According to ML-r2SCAN, Be15CrS16 in R3m has a conduction-band effective mass of 2.55 m0.
According to ML-r2SCAN, a film of Au3In on 4H-SiC(0001) has an interface energy per unit area of 1.47 J m-2.
According to ML-HSE06 + spin-orbit coupling, the interface of Al0.75Ga0.25As0.8125P0.1875 with GaP0.1875As0.8125, strained to GaAs (001) (remark: this method failed a lab check) has a valence-band edge of the first layer above that of the second layer of -0.45 eV.
According to ML-HSE06 with spin-orbit coupling where it matters, averaged at 300 K, over all directions, ordered CdSe0.25S0.75 in R3m has an avg. mh* at the HSE06 level of 0.84 m0.